Predictions of a model fitted to DFT for materials that may not exist (not calculations)

| Formula | Symmetry | System | Functional | Remark | Result |
|---|---|---|---|---|---|
| (110)-oriented zircon-type LuAsO<sub>4</sub> surface | - | from the bulk band edges | ML-DFT-r2SCAN | - | VBM depth below vacuum 8.6 eV |
| HfSe<sub>2</sub> monolayer contacted by Mo(110) | - | - | ML-r²SCAN+rVV10 with HSE06 band edges | this method failed a lab check | n-SBH 0.2 eV |
| CoRe3S4O16 | P212121 | - | ML-r²SCAN+rVV10 | without LO-TO splitting | highest phonon wavenumber at q = 0 (without LO–TO splitting) 1242 cm^-1 |
| Fr<sub>2</sub>S<sub>2</sub>O<sub>7</sub> | P-1 | - | ML-G0W0 with spin-orbit coupling | - | predicted energy band gap 8.7 eV |
| ordered BaLiMg<sub>0.875</sub>Hg<sub>0.125</sub>InSe<sub>4</sub> | C2/c | - | ML-r²SCAN+rVV10 | - | shear modulus G 18 GPa |
| Li<sub>4</sub>RhSbO<sub>6</sub> | C2 | lithium vacancy diffusion, ion charge: 2, path: the easiest | ML-HSE06 on a learned potential's paths | - | diffusion energy barrier 0.5 eV |
| amorphous Sr0.8Mg0.2O1 on 4H-SiC | - | - | ML-r²SCAN with hybrid band edges | a learned potential made the glass; this method failed a lab check | electron barrier height -0.5 eV |
| Sr<sub>4</sub>Sc<sub>2</sub>Ti<sub>3</sub>Ni<sub>5</sub>As<sub>9</sub> | Cc | - | ML-DFT-r2SCAN | - | predicted energy band gap 0.0 eV |